Machine-learning estimates, not calculations

P6_3/mmc C (0001)/Pm-3m YPd3 (100) interface by ML-predicted r2SCAN+rVV10 -> interface separation energy 0.73 J/m^2
P6/mmm YSi2 (10-11)/R3c ZnSnO3 (11-20) interface by ML-predicted r2SCAN+rVV10 (remark: this method failed a lab check: work of separation) -> interface separation energy 1.87 J/m^2
Fd-3m LaRu2 (110)/P-6m2 MoP (0001) interface by ML-predicted r2SCAN+rVV10 -> interface separation energy 4.47 J/m^2
Fm-3m Al (100)/C2/m Ni3Sn4 (100) interface by ML-predicted r2SCAN+rVV10 -> interface separation energy 2.84 J/m^2